1. Cs2P3(001) grown on RbO(001): ML-r2SCAN+rVV10 with HSE06 band edges valence offset (film less substrate) 1.08 eV
2. Fm-3m Mg2Sn(111) on P-62m CaAgP(10-10): ML-r2SCAN+rVV10 with HSE06 band edges valence offset (film less substrate) -0.15 eV
3. BAs(100) grown on KTaO3(110), coincidence cell 3: ML-r2SCAN+rVV10 with HSE06 band edges valence offset (film less substrate) 3.51 eV
4. MgGeP2(110) grown on Sb2S3(100): ML-r2SCAN+rVV10 with HSE06 band edges valence offset (film less substrate) 0.47 eV
5. Cmcm Sr3Sn2O7(100) on P42/mnm SnO2(100), fit 2: ML-r2SCAN+rVV10 with HSE06 band edges valence offset (film less substrate) 1.47 eV
6. Na2Te(110) grown on InGaAs2(100) [zincblende (110)], coincidence cell 2: ML-r2SCAN+rVV10 with HSE06 band edges valence offset (film less substrate) -1.18 eV
7. La2SiO5(10-1) grown on BaS3(100): ML-r2SCAN+rVV10 with HSE06 band edges valence offset (film less substrate) -1.75 eV
8. Dy2O2Te(103) grown on WSe2(0001): ML-r2SCAN+rVV10 with HSE06 band edges (remark: 4f levels left out) valence offset (film less substrate) 0.61 eV